These calculated values have been blurred a little, so none is exact

monoclinic HfO2 (P21/c), La on Hf's site next to Ta on Hf's site; approximate HSE; binding energy (positive if they attract) (La_Hf(-1) + Ta_Hf(-1) → La_Hf–Ta_Hf(-2)) -0.23 eV
cubic boron arsenide, As_B–H_i; approximate HSE; binding energy (positive if they attract) (between neutral defects) 1.13 eV
alpha-quartz SiO2 (P3221), S on O's site next to interstitial Li; approximate HSE (remark: the host may rearrange around S_O–Li_i(-1); the host may rearrange around Li_i(-1)); binding energy (positive if they attract) (Fermi level at the conduction band's bottom) 0.83 eV
beta-silicon nitride, B_Si–O_i; approximate HSE (remark: B_Si–O_i can rearrange into a lower defect); binding energy (positive if they attract) (B_Si(-1) + O_i(0) → B_Si–O_i(-1)) 0.56 eV
zinc-blende SiGe (#216), Sb_Si–F_i, ordered alloy; approximate HSE (remark: F_i can rearrange into a lower defect); binding energy (positive if they attract) (Fermi level at mid-gap) 0.11 eV
HfZrO4 (Pc), C on O's site next to Ti on Hf's site, an ordered alloy; approximate HSE (remark: the host may rearrange around C_O–Ti_Hf(+6); C_O–Ti_Hf(+6) may not be converged; the host may rearrange around C_O(+6); C_O(+6) may not be converged); binding energy (positive if they attract) (C_O(+6) + Ti_Hf(0) → C_O–Ti_Hf(+6)) 1.49 eV
antiferrodistortive STO, Mg_Ti–Na_Sr; approximate HSE (remark: sensitive to the host's soft mode; the perfect host can distort, which the reference lacks); binding energy (positive if they attract) (Mg_Ti(-2) + Na_Sr(-1) → Mg_Ti–Na_Sr(-3)) -0.41 eV
cubic boron nitride (#216), Si_B–V_N; approximate HSE (remark: v_N can rearrange into a lower defect); binding energy (positive if they attract) (Si_B(0) + v_N(-1) → Si_B–v_N(-1)) 6.41 eV
β-Ga2O3 (C2/m), Al on Ga's site next to interstitial Ga; approximate HSE; binding energy (positive if they attract) (Al_Ga(0) + Ga_i(+3) → Al_Ga–Ga_i(+3)) 0.1 eV
3C-silicon carbide, Al_Si–O_C; approximate HSE (remark: Al_Si(0) may not be converged); binding energy (positive if they attract) (Fermi level at the valence band's top) 1.79 eV
monoclinic zirconium dioxide, Ga_Zr–Hf_Zr; approximate HSE; binding energy (positive if they attract) (between neutral defects) -0.02 eV
α-SnO (P4/nmm), In on Sn's site next to a vacancy of Sn; approximate HSE; binding energy (positive if they attract) (In_Sn(-1) + v_Sn(-2) → In_Sn–v_Sn(-3)) -0.54 eV
monoclinic IGZO (#10), Mg_Zn–V_O, ordered alloy; approximate HSE; binding energy (positive if they attract) (Fermi level at mid-gap) 0.1 eV
rhombohedral LAO (#167), Si_Al–Sr_La; approximate HSE; binding energy (positive if they attract) (between neutral defects) 5.46 eV
diamond-cubic germanium, Bi_Ge–F_i; approximate HSE; binding energy (positive if they attract) (Fermi level at the conduction band's bottom) 1 eV
cassiterite (tin dioxide), Sb_Sn–Ta_Sn; approximate HSE; binding energy (positive if they attract) (Sb_Sn(+1) + Ta_Sn(+1) → Sb_Sn–Ta_Sn(+2)) -0.32 eV
zincite (zinc oxide), H_i–H_i; approximate HSE; binding energy (positive if they attract) (H_i(+1) + H_i(+1) → H_i–H_i(+2)) -0.53 eV
corundum (aluminum oxide), Ge_Al–H_i; approximate HSE; binding energy (positive if they attract) (Fermi level at the valence band's top) -0.13 eV
cubic Y2O3 (Ia-3), Ca on Y's site next to interstitial H; approximate HSE; binding energy (positive if they attract) (between neutral defects) 4.97 eV
tetragonal hafnium silicate (#141), V_O–V_O; approximate HSE; binding energy (positive if they attract) (v_O(0) + v_O(0) → v_O–v_O(0)) 0.25 eV
wurtzite gallium nitride, C_Ga–Mn_Ga; approximate HSE; binding energy (positive if they attract) (C_Ga(+1) + Mn_Ga(+2) → C_Ga–Mn_Ga(+3)) 0.55 eV
rock-salt magnesium oxide, V_Mg–H_i; approximate HSE; binding energy (positive if they attract) (v_Mg(-2) + H_i(-1) → v_Mg–H_i(-3)) -0.74 eV
hexagonal La2O3 (P-3m1), Sr on La's site next to a vacancy of O; approximate HSE; binding energy (positive if they attract) (Sr_La(-1) + v_O(+1) → Sr_La–v_O(0)) -0.11 eV
c-silicon, Al_Si–Al_Si; approximate HSE; binding energy (positive if they attract) (Fermi level at mid-gap) -0.41 eV
cubic gallium arsenide, N_As–V_Ga; approximate HSE (remark: v_Ga can rearrange into a lower defect); binding energy (positive if they attract) (Fermi level at the conduction band's bottom) 0.6 eV
cubic carbon (#227), O_C–Sn_C; approximate HSE; binding energy (positive if they attract) (O_C(+2) + Sn_C(0) → O_C–Sn_C(+2)) 2.72 eV
cubic scandia (#206), Al_Sc–Zr_Sc; approximate HSE; binding energy (positive if they attract) (Al_Sc(0) + Zr_Sc(0) → Al_Sc–Zr_Sc(0)) 0.38 eV
hexagonal germania, Al_Ge–Y_Ge; approximate HSE (remark: Al_Ge–Y_Ge can rearrange into a lower defect; Y_Ge can rearrange into a lower defect); binding energy (positive if they attract) (Al_Ge(-1) + Y_Ge(0) → Al_Ge–Y_Ge(-1)) 0.56 eV
zinc-blende ZnSe (F-43m), vacancy of Se next to interstitial H; approximate HSE; binding energy (positive if they attract) (v_Se(0) + H_i(-1) → v_Se–H_i(-1)) 1.62 eV
wurtzite BeO (P63mc), vacancy of Be next to a vacancy of Be; approximate HSE (remark: v_Be–v_Be can rearrange into a lower defect); binding energy (positive if they attract) (v_Be(0) + v_Be(0) → v_Be–v_Be(0)) 0.57 eV
cubic calcium fluoride (#225), Y_Ca–H_i; approximate HSE; binding energy (positive if they attract) (Y_Ca(+1) + H_i(-1) → Y_Ca–H_i(0)) 0.98 eV